Estimated by a model fitted to DFT

Compound	System	Functional	Reaction energy gain for Mo_W(0) + Nb_W(-1) → Mo_W–Nb_W(-1) [eV]
bulk 2H-WS2	Mo on W's site next to Nb on W's site	ML-HSE06	-0.17